Estimates, from a fitted model

Columns: ML-estimated elastic constant C12 [GPa]; ML-estimated coefficient of thermal conductivity [W/(m K)]
Ni6Se2S3O18: 65 3.6
Ru2Ca5O9 (space group P321, #150): 100 3.5
RbZnBr2.7Cl0.3: 10 0.47
TlInHgF6: 35 0.8
Ir3Ge: 220 6.0
MoC (molybdenum monocarbide) (space group P-6m2, #187): 230 140
Zn5Gd2Ba3O11: 80 1.8
Ti0.49B1.51: 90 69